Estimates, from a fitted model

Columns: ML-estimated formation enthalpy [eV/at.]; ML-estimated thermal conductivity [W/(m K)]; ML-estimated Debye temperature Θ_D [K]
K$_6$MnHgS$_4$Se$_2$: -1.19, 0.76, 186
Ce$_3$Fe$_{12}$Sc$_2$Co$_{12}$Ge$_{11}$: -0.39, 5.4, 369
tetragonal WSiO$_4$ (I4$_1$/amd, No. 141): -2.48, 9.7, 552
Y2Se3: -2.14, 2.59, 246
Cl4Al23Ni6: -0.54, 32.3, 466
RbSi$_2$AuBr$_{12}$: -0.89, 0.51, 110
BaAl$_2$Fe$_2$Cu$_2$O$_9$: -2.23, 3.68, 436
Yb3Sm4NbTe2O11: -3.33, 1.99, 300
LaB$_{66}$: -0.16, 67, 1228
K$_2$HAuCl$_6$: -1.18, 0.75, 154
YSn$_2$O$_4$Cl: -2.37, 2.65, 324
Sr$_2$MgF$_6$: -4.10, 2.78, 403
Gd$_5$Ru$_3$: -0.29, 7.6, 190
MoC (molybdenum monocarbide): -0.19, 130, 756
TiSiAg$_8$S$_8$: -0.46, 0.260, 176
YCuAl$_3$: -0.48, 43.9, 459
Ce$_3$Si$_4$: -0.76, 2.14, 317
Hf$_2$C: -0.84, 31.2, 321
Ca$_{0.03}$GdCo$_{0.97}$O$_{2.968}$: -2.61, 4.90, 467
MgH$_6$SeO$_7$: -1.32, 1.57, 418
La$_{0.52}$Y$_{0.48}$H$_3$: -0.62, 3.77, 434
Ca$_3$Zr$_3$Al$_2$ZnO$_{13}$: -3.46, 2.19, 569
hexagonal Y$_4$Si (P6$_3$/mmc, No. 194): -0.46, 2.25, 283
AgMg3: -0.11, 99, 309
LiFeS$_2$: -0.92, 7.7, 294
KSrH$_3$: -0.48, 3.78, 331
Fe$_{10}$Zr$_7$: -0.23, 11.1, 355
Rb$_2$LiGa$_3$F$_{12}$: -3.07, 2.01, 345
Rb$_2$P$_2$O$_4$: -2.19, 1.74, 242
InCu: -0.07, 78, 253
AlAg$_5$F$_8$: -1.89, 0.76, 225
Eu$_2$MnN$_3$: -1.20, 6.0, 387